Tl (0001) deposited on CeO2 (110)
functional: ML-r²SCAN+rVV10
remark: this method failed a lab check
work of separation (WoS): 0.87 J/m^2

Ca(111) on CaZrO3(001) (orthorhombic perovskite structure)
functional: ML-r²SCAN+rVV10
remark: this method failed a lab check
work of separation (WoS): 1.21 J/m^2